Values estimated by a neural network (not simulated directly)

- Fe$_{3}$Ge in contact with O-terminated diamond(001): ML-r2SCAN with HSE06 band edges (remark: this method failed a lab check) electron barrier 3.2 eV
- LaTe in contact with Si(110), with Sr segregated at the interface: ML-r2SCAN with HSE06 band edges (remark: this method failed a lab check) electron barrier 0.6 eV
- NbPt$_{2}$ in contact with N-terminated diamond(110): ML-r2SCAN with HSE06 band edges (remark: this method failed a lab check) electron barrier 2.6 eV
- La$_{3}$In in contact with Ga$_{2}$AsP(110): ML-r2SCAN with HSE06 band edges (remark: this method failed a lab check) electron barrier 1.0 eV
- NbNi$_{3}$ in contact with GaN(000$\bar{1}$): ML-r2SCAN with HSE06 band edges (remark: this method failed a lab check) electron barrier 1.0 eV
- La$_{2}$Ni$_{3}$ in contact with N-terminated diamond(001): ML-r2SCAN with HSE06 band edges (remark: this method failed a lab check) electron barrier 3.5 eV
- TaPd3 on In2AsP(001): ML-r2SCAN with HSE06 band edges (remark: this method failed a lab check) electron barrier 0.0 eV
- PtIn$_{2}$ in contact with InGaAs$_{2}$(110): ML-r2SCAN with HSE06 band edges (remark: this method failed a lab check) electron barrier 0.1 eV
- ScRh3 on AlN(10-10): ML-r2SCAN with HSE06 band edges (remark: this method failed a lab check) electron barrier 2.8 eV
- TiH$_{2}$ in contact with GaAs(110): ML-r2SCAN with HSE06 band edges (remark: this method failed a lab check) electron barrier 0.4 eV
- CuSe$_{2}$ in contact with InAs(001): ML-r2SCAN with HSE06 band edges (remark: this method failed a lab check) electron barrier -0.4 eV
- AuIn$_{2}$ in contact with Si(001): ML-r2SCAN with HSE06 band edges (remark: this method failed a lab check) electron barrier 0.7 eV
- Y5Ge3 on β-Ga2O3(100): ML-r2SCAN with HSE06 band edges (remark: this method failed a lab check) electron barrier 0.1 eV
- Hf$_{5}$Si$_{3}$ in contact with diamond(001): ML-r2SCAN with HSE06 band edges (remark: this method failed a lab check) electron barrier 4.0 eV
- La3Sn7 on InGaP2(001): ML-r2SCAN with HSE06 band edges (remark: this method failed a lab check) electron barrier 0.6 eV
- RhSb in contact with O-terminated diamond(001): ML-r2SCAN with HSE06 band edges (remark: this method failed a lab check) electron barrier 2.9 eV
- RhGe in contact with Ga$_{2}$AsP(110): ML-r2SCAN with HSE06 band edges (remark: this method failed a lab check) electron barrier 1.1 eV
- Nb in contact with c-BN(001): ML-r2SCAN with HSE06 band edges (remark: this method failed a lab check) electron barrier 3.2 eV
- Ti2N on InGaAs2(001): ML-r2SCAN with HSE06 band edges (remark: this method failed a lab check) electron barrier -0.1 eV
- HfNi2Ga on AlGaSb2(110): ML-r2SCAN with HSE06 band edges (remark: this method failed a lab check) electron barrier 0.3 eV
- Pd3Pb on H-terminated diamond(001): ML-r2SCAN with HSE06 band edges (remark: this method failed a lab check) electron barrier 4.8 eV
- HfC on SiGe(110): ML-r2SCAN with HSE06 band edges (remark: this method failed a lab check) electron barrier 0.6 eV
- HfGe$_{2}$ in contact with GaN(0001): ML-r2SCAN with HSE06 band edges (remark: this method failed a lab check) electron barrier 0.4 eV
- La in contact with GaN(0001): ML-r2SCAN with HSE06 band edges (remark: this method failed a lab check) electron barrier 0.5 eV